Estimates for ideal, clean interfaces

1. PtTe (0001) [R3̄m] covered by YGe (111) [Cmcm]: estimated r2SCAN+rVV10 separation work 1.1 J/m²
2. I4/mmm MoSi2(110) on P4/mmm MnIr(112): estimated r2SCAN+rVV10 separation work 4 J/m²
3. Ta (110) [Im3̄m] covered by NiGe (101) [Pnma]: estimated r2SCAN+rVV10 separation work 4.2 J/m²
4. AgGaTe₂ (110) [I4̄2d] covered by CuAl (112̄) [C2/m]: estimated r2SCAN+rVV10 (remark: this method failed a lab check: work of separation) separation work 1.2 J/m²